Rough figures, taken from calculations and perturbed at random

We ran approximate HSE06 on Be on Si's site next to vanadium (V, which isn't a vacancy) on Si's site in 4H-SiC (P63mc) and found that its pair binding energy for Fermi level at the valence band maximum (positive if bound) is 0.58 eV. We ran approximate HSE06 on a complex of a substitutional zirconium impurity at the scandium site and a substitutional zirconium impurity at the scandium site in cubic scandia (Ia-3, No. 206) and found that its pair binding energy for Zr_Sc′ + Zr_Sc^{•} -> (Zr_Sc-Zr_Sc)^{×} (positive if bound) is 0.88 eV. When a complex of a hydrogen interstitial defect and a substitutional carbon impurity at the oxygen site in monoclinic zirconium dioxide (P21/c, No. 14) is calculated with approximate HSE06, the (-1/-3) thermodynamic transition level below the conduction band edge is 0.73 eV. When a complex of a substitutional lithium impurity at the gallium site and a substitutional lithium impurity at the gallium site in gallium(III) nitride is calculated with approximate HSE06 (remark: Li_Ga–Li_Ga(-4) may not be converged), the (-3/-4) thermodynamic transition level above the valence band edge is 2.5 eV. When a complex of a substitutional zirconium impurity at the aluminum site and a substitutional zirconium impurity at the aluminum site in alpha-aluminum oxide (R-3c, No. 167) is calculated with approximate HSE06, the pair binding energy for Zr_Al′ + Zr_Al′ -> (Zr_Al-Zr_Al)′′ (positive if bound) is 1.61 eV. We ran approximate HSE06 on a complex of a substitutional germanium impurity at the aluminum site and a substitutional carbon impurity at the nitrogen site in aluminum nitride and found that its pair binding energy for neutral pair from neutral constituents (positive if bound) is 5.19 eV. We ran approximate HSE06 on a complex of a substitutional tungsten impurity at the hafnium site and a substitutional silicon impurity at the hafnium site in ordered Hf0.5Zr0.5O2 (Pc, No. 7) (an ordered alloy) and found that its (+1/0) thermodynamic transition level above the valence band edge is 3.43 eV. We ran approximate HSE06 on migration of the phosphorus interstitial in cuprite copper(I) oxide (Pn-3m, No. 224) (q = +1) (remark: At the highest saddle the closed shell isn't the lowest electronic state) and found that its migration barrier for 3D diffusion is 1.21 eV. We ran approximate HSE06 on a complex of a substitutional silicon impurity at the hafnium site and a substitutional scandium impurity at the hafnium site in m-hafnia (remark: the host may rearrange around Sc_Hf–Si_Hf(+1)) and found that its (+2/+1) thermodynamic transition level below the conduction band edge is 5.65 eV. When P on Si's site next to Y on Hf's site in HfSiO4 (I41/amd) is calculated with approximate HSE06 (remark: some electrons of P_Si–Y_Hf(-4) may be the host's own; P_Si–Y_Hf(-4) may not be converged), the (-2/-4) thermodynamic transition level above the valence band edge is 7.02 eV. We ran approximate HSE06 on Ga on Si's site next to interstitial Li in alpha-quartz SiO2 (P3221) (remark: Ga_Si–Li_i(-2) can rearrange into a lower defect; the host may rearrange around Ga_Si–Li_i(-2); some electrons of Ga_Si–Li_i(-2) may be the host's own; Ga_Si–Li_i can rearrange into a lower defect) and found that its (0/-2) thermodynamic transition level above the valence band edge is 7.74 eV. When a complex of a substitutional molybdenum impurity at the tungsten site and a substitutional chlorine impurity at the selenium site in 2H-tungsten diselenide (P63/mmc, No. 194) is calculated with approximate HSE06, the pair binding energy for neutral pair from neutral constituents (positive if bound) is 0.61 eV. When vacancy-assisted diffusion of substitutional gold on titanium sites in C54 titanium disilicide (Fddd, No. 70) is calculated with approximate r²SCAN, the migration barrier height along [0 1 1] is 4.53 eV. When the arsenic vacancy in gallium(III) arsenide is calculated with approximate HSE06 (remark: v_As can rearrange into a lower defect), the (+1/-1) thermodynamic transition level below the conduction band edge is 0.74 eV. When the silicon–vacancy pair in germanium is calculated with approximate HSE06, the (-1/-2) thermodynamic transition level above the valence band edge is 0.44 eV. We ran approximate r²SCAN on migration of the tantalum interstitial in rutile stannic oxide (P42/mnm, No. 136) (q = +5) (remark: r2SCAN's barrier changed by -0.42 eV from the smaller supercell to the larger, so it may not be converged in the cell's size; The lowest form's or the saddle's largest moves, in the smaller cell and then in HSE06, add up to over 0.8 Å, so HSE06's value is less sure) and found that its migration barrier height along [1 0 0] is 1.2 eV. We ran approximate HSE06 on a complex of the indium vacancy and a substitutional carbon impurity at the phosphorus site in indium(III) phosphide (remark: C_P–v_In(+3) can rearrange into a lower defect; C_P–v_In can rearrange into a lower defect; v_In(0) can rearrange into a lower defect; the host may rearrange around v_In(0); v_In can rearrange into a lower defect) and found that its pair binding energy for C_P′ + V_In^{×} + 4 h⁺ -> (C_P-V_In)^{•••} (positive if bound) is 2.3 eV. When P on Si's site next to interstitial H in Si2N2O (Cmc21) is calculated with approximate HSE06, the pair binding energy for neutral pair from neutral constituents (positive if bound) is 4.13 eV. We ran approximate HSE06 on a complex of an oxygen interstitial defect and tellurium on a lattice site in silicon and found that its pair binding energy for Te_Si^{•} + O_i^{×} -> (Te_Si-O_i)^{•} (positive if bound) is 0.03 eV. We ran approximate HSE06 on a complex of phosphorus on a lattice site and magnesium on a lattice site in cubic diamond (carbon) and found that its pair binding energy for Mg_C′ + P_C^{•} -> (Mg_C-P_C)^{×} (positive if bound) is 1.12 eV. When C on N's site next to interstitial H in h-BN (P63/mmc) is calculated with approximate HSE06, the pair binding energy for Fermi level in the middle of the gap (positive if bound) is 3.28 eV. When a complex of a fluorine interstitial defect and a substitutional nitrogen impurity at the oxygen site in bixbyite indium(III) oxide is calculated with approximate HSE06 (remark: N_O–F_i(0) can rearrange into a lower defect; the host may rearrange around N_O–F_i(0); N_O–F_i can rearrange into a lower defect; F_i can rearrange into a lower defect), the pair binding energy for neutral pair from neutral constituents (positive if bound) is 1.41 eV. When Ag migration by the interstitial mechanism in TiO2 (I41/amd) (anatase, charge +2, unpaired electrons: 1) is calculated with approximate r²SCAN, the migration barrier for 3D diffusion is 0.61 eV. We ran approximate HSE06 on a complex of the arsenic vacancy and a substitutional oxygen impurity at the arsenic site in aluminum arsenide (remark: the host may rearrange around O_As–v_As(-1); O_As–v_As(-2) can rearrange into a lower defect; O_As–v_As can rearrange into a lower defect; at or just beyond a band edge in HSE06) and found that its (-1/-2) thermodynamic transition level above the valence band edge is 1.95 eV. When Ca migration by the interstitial mechanism in Ga2O3 (C2/m) (β-phase, charge +2) is calculated with approximate HSE06, the migration barrier height along [0 1 0] is 0.45 eV. We ran approximate HSE06 on F on O's site in ZrSiO4 (I41/amd) (remark: the host may rearrange around F_O(-1)) and found that its (+1/-1) thermodynamic transition level above the valence band edge is 5.37 eV. We ran approximate HSE06 on a complex of the gallium vacancy and a substitutional magnesium impurity at the zinc site in IGZO (P2/m, No. 10) (an ordered alloy) (remark: the host may rearrange around Mg_Zn–v_Ga(0); the host may rearrange around v_Ga(0); v_Ga can rearrange into a lower defect) and found that its pair binding energy for neutral pair from neutral constituents (positive if bound) is -0.02 eV. We ran approximate HSE06 on Zn on Ga's site next to interstitial H in zinc-blende GaSb (F-43m) and found that its pair binding energy for neutral pair from neutral constituents (positive if bound) is 1.8 eV. When H migration by the interstitial mechanism in ZnTe (F-43m) (zinc-blende, charge +1) is calculated with approximate HSE06, the migration barrier for 3D diffusion is 0.03 eV. We ran approximate HSE06 on a complex of a substitutional tellurium impurity at the phosphorus site and a substitutional silicon impurity at the gallium site in gallium(III) phosphide and found that its pair binding energy for Si_Ga^{•} + Te_P^{•} + 2 e⁻ -> (Si_Ga-Te_P)^{×} (positive if bound) is 0.93 eV.